Surrogate-model predictions

Formula, Method, Remark, Result
PbTe(100) [Fm-3m]/ZnP₂(001) [P4₃2₁2], ML-r2SCAN+rVV10, -, interface separation energy 0.42 J m⁻²
P-4m2 InGaP2(100) [zincblende (110)] on Pm-3m KMgF3(100), ML-r2SCAN+rVV10, -, interface separation energy 0.43 J m⁻²
Zr₃O(0001) [R-3c]/ScAl₃C₃(0001) [P6₃/mmc], ML-r2SCAN+rVV10, this method failed a lab check: work of separation, interface separation energy 2 J m⁻²
Fm-3m Pd(111) on P-3m1 MgI2(0001), ML-r2SCAN+rVV10, this method failed a lab check: work of separation, interface separation energy 0.63 J m⁻²
InGaN₂(010) [Pmc2₁] [wurtzite (10-10)]/WSe₂(0001) [P6₃/mmc], ML-r2SCAN+rVV10, -, interface separation energy 0.64 J m⁻²
PrCd(100) [Pm-3m]/TaSb₂(10-1) [C2/m], ML-r2SCAN+rVV10, -, interface separation energy 2.25 J m⁻²
Fd-3m PrPt2(111) on P4/mmm TiAlN2(001) [rock salt (100)], ML-r2SCAN+rVV10, -, interface separation energy 2.22 J m⁻²
Mg(0001) on MgWO₄(010) (wolframite structure), ML-r2SCAN+rVV10, this method failed a lab check: a work of adhesion's change between two substrates, work of interfacial separation per unit area 0.61 J m⁻²